Surrogate-model predictions

| compound | symmetry | system | theory | remark | (-1/-2) defect level above the top of the valence band [eV] |
|---|---|---|---|---|---|
| HfO2 | Pca2_1, No. 29 | (C_Hf + Cr_i) complex | ML-HSE06 | shallow levels aren't counted | 4.21 |